Learned estimates of DFT results for known or invented materials (not simulated directly)

ML-r2SCAN+rVV10 run on film of Pt3Sn(111) on anatase-type TiO2(101) (remark: this method failed a lab check) finished: work of interfacial separation per unit area = 0.7 J/m2
ML-r2SCAN run on amorphous Al12.7La12.3Si7.3B6.2O61.5 (remark: a learned potential made the glass) finished: static relative permittivity = 12
ML-r2SCAN+rVV10 run on Br8Hg5I2Pa2 in Pnma finished: electron effective mass m* = 17 mₑ
ML-r2SCAN with HSE06 band edges run on CaO6Si2Zn in C2/c, Al_Zn center (remark: further charges may be stable) finished: transition level ε(0/+1) measured from the VBM = 5.7 eV
an ML model of a dielectric-dependent hybrid with spin–orbit coupling run on interface of β-Al0.25In0.25Ga1.5O3 with β-Al1.25In0.5Ga0.25O3 (substrate: β-Al0.5Ga1.5O3(010)) (remark: this method failed a lab check) finished: valence band step from β-Al1.25In0.5Ga0.25O3 to β-Al0.25In0.25Ga1.5O3 = 0.2 eV
ML-r2SCAN run on Cs2F6RbSc in Fm-3m finished: electron effective mass m* = 0.6 mₑ
ML-r2SCAN+rVV10 run on ZrSiO4(110)/Ca3WO6(010) interface (remark: this method failed a lab check) finished: interface separation energy = 2.0 J/m2
ML-HSE06 run on ordered Zr0.75Ti0.25O2 in I-42m finished: clamped-ion dielectric permittivity ε(∞) = 4.8
ML-r2SCAN run on Y3Nb on amorphous ZrO2 (remark: a learned potential made the glass; this method failed a lab check) finished: effective work function = 3.6 eV
ML-r2SCAN+rVV10 run on AsSbSe3 in Pnma finished: effective mass of holes = 0.7 mₑ
ML-r2SCAN+rVV10 run on monolayer PbI2 on a Pt(110) electrode finished: unrelaxed work of separation W_sep = 1.4 J/m2
ML-r2SCAN+rVV10 run on Ru(10-10)/BaTe2(100) interface (remark: this method failed a lab check) finished: interface separation energy = 2.2 J/m2